Surrogate-model predictions for known or invented materials:

formula; functional; remark; separation work [J/m²]
Pnma Pd3B(110) on P63/mmc Ti3Al(0001); ML-r2SCAN+rVV10; this method failed a lab check; 4.42
R-3m NaRhO2(10-14) on Fm-3m Au(111); ML-r2SCAN+rVV10; this method failed a lab check; 1.50
Pnnm FeAs2(010) on I-42d CuGaSe2(103); ML-r2SCAN+rVV10; this method failed a lab check; 0.94
P-3m1 CaZn2P2(10-11) on I4/mmm Sr4P2O(001); ML-r2SCAN+rVV10; this method failed a lab check; 0.90